Within ML-r2SCAN+rVV10 with HSE06 band edges, monolayer SnO supported on Ca₂N (remark: this method failed a lab check) is found to have a Schottky barrier to the conduction band of 1.60 eV.